- two-layer AuBr₃: ML-r²SCAN+rVV10 (remark: this method failed a lab check) interfacial work of separation 0.226 J/m^2
- O14 Te12 Th13 (0001) in P3̄m1, from the bulk band edges: ML-HSE06 ionisation energy 5.56 eV